Surrogate-model predictions

Crystal & Method & Remark & W$_{sep}$ [J m⁻²] \\
\hline
tetragonal InGaAs$_{2}$(100) [zincblende (110)] on top of hexagonal AgCoO$_{2}$(10-10) & ML-predicted r²SCAN+rVV10 & - & 0.95 \\
Fm-3m CoSi2(110) on C2/c Ta6S(100) & ML-predicted r²SCAN+rVV10 & - & 3.87 \\
hexagonal Tm(0001) on top of chalcopyrite AgGaTe$_{2}$(101) & ML-predicted r²SCAN+rVV10 & this method failed a lab check: work of separation & 2.34 \\
Fm-3m TbN(100) on Pnma BaBr2(100) & ML-predicted r²SCAN+rVV10 & - & 0.43 \\
cubic HoTl(110) on top of TaN(10-11) (P-62m) & ML-predicted r²SCAN+rVV10 & - & 2.68 \\
tetragonal Y$_{2}$BiO$_{2}$(101) on top of orthorhombic InS(100) & ML-predicted r²SCAN+rVV10 & this method failed a lab check: work of separation & 0.84 \\
orthorhombic Pd$_{3}$Te$_{2}$(010) on top of cubic Rb$_{2}$Se(110) & ML-predicted r²SCAN+rVV10 & this method failed a lab check: work of separation & 0.78 \\
cubic NaF(100) on top of tetragonal ZnP$_{2}$(001) & ML-predicted r²SCAN+rVV10 & - & 0.35 \\